Within ML-HSE06+SOC, In0.125Al0.3125Ga0.5625N/In0.375Ga0.625N grown on GaN(0001) (remark: this method failed a lab check) is found to have a hole barrier from the first layer into the second of -0.5 eV.
Within ML-r2SCAN+rVV10, the trigonal CaMg2S3(0001) surface in P-3m1 is found to have a surface energy of 0.9 J/m².
Within ML-r²SCAN, amorphous W74Bi14Ga12 oxide (remark: a learned potential made the glass) is found to have a static dielectric constant of 11.
Within ML-DD-r2SCANH, orthorhombic Y6Ag2Hg3Se15 in Pnma is found to have a predicted band gap of 1.2 eV.
tetragonal Ca3MoO6 in P4_22_12 (at 300 K) was studied in ML-r²SCAN, where its isotopically pure lattice thermal conductivity equals 4 W/(m K).
Within ML-PBEsol, the tetragonal Cr4CCl2(100) surface in I4/mmm is found to have a surface energy of 0.7 J/m².
amorphous Ga17Si49Te34 was studied in ML-r2SCAN with HSE06's shift (remark: a learned potential made the glass; this method failed a lab check), where its predicted Tauc gap equals 0.9 eV.
amorphous (Ga2O3)0.361(ZrO2)0.395(WO3)0.245 was studied in ML-r2SCAN with HSE06's shift (remark: a learned potential made the glass; this method failed a lab check), where its predicted Tauc gap equals 4.3 eV.